Estimates, from a fitted model

Columns: ML-estimated formation enthalpy [eV/atom]; ML-estimated Hill shear modulus [gigapascals]
BiN6 0.74, 15
PrK2NaCl6 -2.4, 10
CrNiTi2 -0.22, 71
CeO -3.2, 73
Ru0.4Br0.6S1.95 -0.31, 11
Al4SiO4 -2.5, 62
SeCdO4 -1.1, 27
Ag0.08Cu1.88S -0.26, 25
SrSiCl6 -2.0, 9
TlIO2F2 -1.1, 10
NiAu3 0.04, 37
Mo0.69Cu1.31 0.09, 79
Y2CdO4 -3.2, 51
Mo2O18RbSr12Tl -2.8, 41
HoRh3 -0.56, 70
Nd2Ge2S7 -1.4, 23